Rough figures, taken from calculations and perturbed at random

A V_Al vacancy in θ-Al2O3 was studied in approximate HSE06, where its location of ε(0/-1) above the valence band edge equals 1.57 eV.